Surrogate-model predictions

{"compound": "cubic Sc2O3", "space_group": "Ia-3", "system": "Ti on Sc's site next to interstitial Li", "method": "ML-predicted HSE", "complex binding energy for (Ti_Sc-Li_i)[1+] formed from Ti_Sc[0] + Li_i[1+] (energy released on pairing) [eV]": 0.26}
{"compound": "cubic yttrium(III) oxide", "system": "complex formed by tungsten incorporated on the yttrium sublattice and a copper interstitial", "method": "estimated HSE", "complex binding energy for (W_Y-Cu_i)[2−] formed from W_Y[1−] + Cu_i[1−] (energy released on pairing) [eV]": 1.28}